# Values estimated by a neural network for known or invented materials (not first-principles results)

* amorphous SiO₂–Pd₃Re interface: ML-r2SCAN meta-GGA (remark: a learned potential made the glass; this method failed a lab check) effective work function 4.5 eV
* In0.0625Al0.75Ga0.1875Sb/GaSb on InP(001): ML-HSE06 with spin–orbit coupling (remark: this method failed a lab check) electron barrier from the first layer into the second 0.1 eV